| Crystal | Symmetry | Theory | Remark | Estimated E_g [eV] |
|---|---|---|---|---|
| Ag7AuGa8O16 | No. 187 | ML-DD-r2SCANH with spin-orbit coupling | - | 1.89 |
| Sr3Tb4O9 | No. 32 | ML-HSE06 | 4f levels left out | 5.05 |
| dysprosium oxyfluoride | No. 216 | ML-HSE06 | 4f levels left out | 7.12 |
| SrAg2AlS4 | No. 51 | ML-HSE06 | - | 0.00 |
| Fe2Ga2Ge | P-3m1 | ML-HSE06 | - | 0.00 |
| LiBaSrMg2GaN4 | No. 11 | ML-HSE06 | - | 2.64 |
| Mg3Sn2Te6 | P-31c | ML-HSE06 | - | 0.90 |
| CaAg2GeTeSe3 | No. 8 | ML-HSE06 | - | 1.13 |
| Cs4SiI3 | No. 217 | ML-HSE06 | - | 2.19 |
| K2TlZn2F10 | No. 83 | ML-GW (G0W0 from HSE06) | - | 2.86 |
| Ba3Sc2N4 | No. 15 | ML-HSE06 | - | 2.40 |
| Mo2W2Se7S | No. 33 | ML-DD-RSH-CAM with spin-orbit coupling | - | 1.33 |
| KAgS2 | No. 15 | ML-HSE06 | - | 1.91 |
| C26H24ZnF2Cl4O8 | No. 2 | ML-HSE06 | - | 4.27 |
| K2ZrO2(O2) | P-1 | ML-HSE06 | - | 5.18 |
| RbCeMnWO6 | No. 160 | ML-HSE06 | - | 2.61 |
| Lu2Cu(SeO4)2(TeO3)2 | No. 2 | ML-HSE06 | - | 4.26 |
| KGeNbO5 | P21/c | ML-HSE06 | - | 4.93 |
| HgMg2Se3 | No. 43 | ML-G0W0 with spin-orbit coupling | - | 2.50 |
| GaAl35N36 | No. 156 | ML-HSE06 | - | 5.58 |
| SrBeSbH | No. 156 | ML-G0W0 with spin-orbit coupling | - | 2.06 |
| CaGe17S36 | No. 10 | ML-HSE06+D3 | - | 2.05 |
| KGa5O8 | No. 216 | ML-HSE06 | - | 3.85 |
| Sc3IrTe2 | Fddd | ML-HSE06 | - | 0.00 |